| Crystal | Symmetry | Method | Remark | Result |
|---|---|---|---|---|
| Zr₂Nb₃Co₁₅Rh₃ | F-43m, no. 216 | ML-r²SCAN | - | shear elastic modulus 87 GPa |
| Rb₂Se(010) surface | Pnma, no. 62 | ML-r2SCAN+rVV10 | - | γ_surf 0.33 J/m² |
| amorphous Co47Cu37Zr8Y8 | - | ML-r²SCAN | a learned potential made the glass | ρ 8.05 g/cm³ |
| cubic MgPd(100) deposited on monoclinic NdSe₂(100) | - | ML-r2SCAN+rVV10 with HSE06 band edges | this method failed a lab check; 4f levels left out | Schottky barrier height for electrons -0.19 eV |